Predictions of a model fitted to DFT for materials that may not exist

Crystal & Symmetry & Theory & Result \\
\hline
Sb$_{2}$ScTi$_{5}$ & I4/mcm, No. 140 & ML-r2SCAN, quasi-harmonic to first order & direction-averaged linear expansion coefficient α$_{L}$(300 K) computed with the r2SCAN functional 10 ×10⁻⁶ K⁻¹ \\
BeC$_{2}$Y$_{2}$ & I4/mmm, No. 139 & ML-r2SCAN, quasi-harmonic to first order & direction-averaged linear expansion coefficient α$_{L}$(300 K) computed with the r2SCAN functional 7 ×10⁻⁶ K⁻¹ \\
Re3C & Pnma & ML-r2SCAN, quasi-harmonic to first order & direction-averaged linear expansion coefficient α$_{L}$(300 K) computed with the r2SCAN functional 5 ×10⁻⁶ K⁻¹ \\
CuNd2O4 & I-42d, no. 122 & ML-r2SCAN, quasi-harmonic to first order & direction-averaged linear expansion coefficient α$_{L}$(300 K) computed with the r2SCAN functional 10 ×10⁻⁶ K⁻¹ \\
Ge$_{4}$Ta$_{3}$Ti$_{3}$ & I-43m, No. 217 & ML-r2SCAN & mean linear CTE at 300 K 8 ×10⁻⁶ K⁻¹ \\
AlNi$_{2}$PPt$_{2}$Zr$_{3}$ & Cmcm, No. 63 & ML-r2SCAN, quasi-harmonic to first order & direction-averaged linear expansion coefficient α$_{L}$(300 K) computed with the r2SCAN functional 9 ×10⁻⁶ K⁻¹ \\
Cu$_{6}$Mn$_{3}$O$_{22}$V$_{9}$ & P-3m1, No. 164 & ML-r2SCAN & mean linear CTE at 300 K 8 ×10⁻⁶ K⁻¹ \\
Bi$_{2}$CdCs$_{3}$K$_{4}$P$_{7}$ & I2$_{1}$2$_{1}$2$_{1}$, No. 24 & ML-r2SCAN, quasi-harmonic to first order & direction-averaged linear expansion coefficient α$_{L}$(300 K) computed with the r2SCAN functional 25 ×10⁻⁶ K⁻¹ \\